# Surrogate-model predictions for known or invented materials (not calculations)

We ran ML-r²SCAN+rVV10 on Ba2OBr2 (Ibam) and found that its bulk modulus B0 is 31.5 GPa. We ran ML-r2SCAN meta-GGA on monoclinic Be7MgPo6Te2 (#5) and found that its bulk modulus B0 is 48.0 GPa.